| compound | symmetry | system | method | result |
|---|---|---|---|---|
| PtPd3 | I4/mmm | (112) surface plane | ML-r2SCAN meta-GGA | E_ads(S) from r2SCAN -1.90 eV |
| YHf3O | C2/m | (001) surface plane | ML-RPBE | N adsorption energy (RPBE) -2.94 eV |
| AlTh2Si2 | P4/mbm | (001) surface plane | ML-r2SCAN meta-GGA | E_ads(S) from r2SCAN -2.93 eV |
| RuLaSiN | P4/nmm | (001) surface plane | an ML model of the study of adsorption in HSE06+D4 (starting from r²SCAN+rVV10's structures) | adsorption energy ΔE_S calculated with HSE06+D4 -1.66 eV |
| CoSc2Si3 | Fmmm | (111) surface plane | ML-RPBE | N adsorption energy (RPBE) -0.82 eV |
| Ga2CaAs | Pnma | (201) surface plane | an ML model of the study of adsorption in HSE06 (starting from r²SCAN's structures) | E_ad of F using HSE06 -1.81 eV |
| Co2Ga2Ge | P3m1 | (11-20) surface | ML-r2SCAN meta-GGA | CO adsorption energy (r2SCAN) -1.94 eV |
| Ca2RhSi3 | Fmmm | (101) surface | ML-r2SCAN meta-GGA | E_ads(F) from r2SCAN -2.19 eV |
| La2CaTe4 | R-3m | (0001) surface plane | an ML model of the study of adsorption in HSE06 (starting from r²SCAN+rVV10's structures) | ΔE_ads(CO) at the HSE06 level -0.06 eV |
| Ga2In6SeS7 | P1 | (111) surface plane | ML-r2SCAN meta-GGA | CH3 adsorption energy (r2SCAN) 0.62 eV |
| In5Ni2Zr4 | P2/m | (110) surface plane | ML-RPBE | CH3 adsorption energy (RPBE) 0.35 eV |
| GaRhNiNb | I-4m2 | (110) surface plane | ML-RPBE | S adsorption energy (RPBE) -2.15 eV |
| Co2Ti3Si3 | Cmcm | (010) surface plane | an ML model of the study of adsorption in HSE06 (starting from r²SCAN's structures) | E_ad of F using HSE06 -1.71 eV |
| Ti2Ni3Rh3 | Pmmm | (112) surface | ML-RPBE | O adsorption energy (RPBE) -0.80 eV |
| CuHfAsTe | P-3m1 | (10-11) surface | an ML model of the study of adsorption in HSE06+D4 (starting from r²SCAN+rVV10's structures) | HCOO adsorption energy (HSE06+D4) -2.07 eV |
| InPd6Zr | P4/mmm | (103) surface plane | ML-RPBE | N adsorption energy (RPBE) 0.40 eV |
| NiGa | Pm-3m | (111) surface | ML-RPBE | N adsorption energy (RPBE) 0.81 eV |
| Al2TaTi3 | P-3m1 | (0001) surface plane | ML-r2SCAN meta-GGA | E_ads(O) from r2SCAN -3.11 eV |
| AlRuGd | P-62m | (11-21) surface plane | an ML model of the study of adsorption in HSE06 (starting from r²SCAN's structures) | E_ad of S using HSE06 -2.75 eV |
| Co5Sc | F-43m | (110) surface plane | ML-RPBE | H adsorption energy (RPBE) -0.61 eV |
| Pd2FeB | Pnma | (010) surface plane | ML-RPBE | H adsorption energy (RPBE) -0.24 eV |
| Al3TiMnHo | P3m1 | (0001) surface plane | ML-RPBE | H adsorption energy (RPBE) -0.56 eV |
| Pa3YAs4 | Pm-3m | (111) surface plane | an ML model of the study of adsorption in HSE06 (starting from r²SCAN's structures) | E_ad of H using HSE06 -0.87 eV |
| CdLiCsTe2 | I-4m2 | (112) surface plane | ML-RPBE | O adsorption energy (RPBE) 1.36 eV |
| Y9TaGa8 | I4/mmm | (110) surface plane | ML-RPBE | O adsorption energy (RPBE) -2.66 eV |
| Ti3Tb2Si4 | P41212 | (100) surface plane | an ML model of the study of adsorption in HSE06+D4 (starting from r²SCAN's structures) | adsorption energy ΔE_H calculated with HSE06+D4 -1.18 eV |
| WNiGe | P-62m | (11-21) surface | an ML model of the study of adsorption in HSE06+D4 (starting from r²SCAN+rVV10's structures) | CO adsorption energy (HSE06+D4) -2.35 eV |
| Au5Ni3In2Ta3Zr3 | I4mm | (112) surface plane | ML-RPBE | N adsorption energy (RPBE) -1.52 eV |
| Zr3C2 | R-3c | (01-12) surface plane | an ML model of the study of adsorption in HSE06+D4 (starting from r²SCAN+rVV10's structures) | adsorption energy ΔE_S calculated with HSE06+D4 -3.66 eV |
| In3Mg7Li3Po12Se | I-42m | (102) surface plane | an ML model of the study of adsorption in HSE06 (starting from r²SCAN's structures) | E_ad of S using HSE06 -0.13 eV |
| SmZn6As6 | Imma | (001) surface | ML-r2SCAN meta-GGA | E_ads(O) from r2SCAN 0.43 eV |
| Sn12ReFe5 | Cmmm | (201) surface plane | an ML model of the study of adsorption in HSE06 (starting from r²SCAN's structures) | ΔE_ads(NH3) at the HSE06 level -0.93 eV |